| formula | space group | system | theory | IP [eV] |
|---|---|---|---|---|
| CeO2 (cerium(IV) oxide) | Pna21 | (2 1 0) slab, from the bulk band edges | ML-DFT-r2SCAN | 6.29 |
| MgGa4Se7(0 1 0) slab | Imm2 | from the bulk band edges | ML-r2SCAN+rVV10 | 5.93 |
| RbCdCl3 | Pnma | (001) surface, from the bulk band edges | ML-DFT-HSE06 | 8.09 |
| Cs2PbICl3(1 1 4) slab | I4mm | from the bulk band edges | ML-DFT-HSE06 | 5.46 |